Learned estimates of DFT results (not calculations):

amorphous Zn71Ge17La12 oxide
functional: ML-DFT (r2SCAN)
remark: a learned potential made the glass
static k value: 13.8

amorphous Al0.35Si0.35Na0.3O1.375
functional: ML-DFT (r2SCAN)
remark: a learned potential made the glass
static k value: 6.15

amorphous As30Ge8Se52Si10
functional: ML-DFT (r2SCAN)
remark: a learned potential made the glass
static k value: 9.2

amorphous Zr0.8La0.2OxNy (N/(N+O) = 0.39)
functional: ML-DFT (r2SCAN)
remark: a learned potential made the glass
static k value: 28.0

amorphous Ga0.7Zn0.16W0.14O1.63
functional: ML-DFT (r2SCAN)
remark: a learned potential made the glass
static k value: 11.3

amorphous Na58P33Ti9 oxide
functional: ML-DFT (r2SCAN)
remark: a learned potential made the glass
static k value: 7.6

amorphous Zr56Sr44 oxynitride with 11% N
functional: ML-DFT (r2SCAN)
remark: a learned potential made the glass
static k value: 17.8

amorphous La0.54Si0.41Zr0.05OxNy (N/(N+O) = 0.12)
functional: ML-DFT (r2SCAN)
remark: a learned potential made the glass
static k value: 17.3

a-ZrO2–GeO2–SiO2–La2O3 (59.9 mol% ZrO2, 19.3 mol% GeO2, 19.3 mol% SiO2, 1.5 mol% La2O3)
functional: ML-DFT (r2SCAN)
remark: a learned potential made the glass
static k value: 15.1

amorphous Ga34S66
functional: ML-DFT (r2SCAN)
remark: a learned potential made the glass
static k value: 9.2

amorphous Ga0.44Zn0.4Zr0.16O1.38
functional: ML-DFT (r2SCAN)
remark: a learned potential made the glass
static k value: 14.1

amorphous Si0.6Nb0.4O2.2
functional: ML-DFT (r2SCAN)
remark: a learned potential made the glass
static k value: 7.8

amorphous Zr0.53Hf0.2Ta0.15Sr0.12O1.955
functional: ML-DFT (r2SCAN)
remark: a learned potential made the glass
static k value: 20.5

amorphous Ge20Pb42S7Se31
functional: ML-DFT (r2SCAN)
remark: a learned potential made the glass
static k value: 27.7

amorphous Si61Pd27Zn8La4 oxide
functional: ML-DFT (r2SCAN)
remark: a learned potential made the glass
static k value: 6.86

amorphous Ga52In36Ge12 oxide
functional: ML-DFT (r2SCAN)
remark: a learned potential made the glass
static k value: 12.8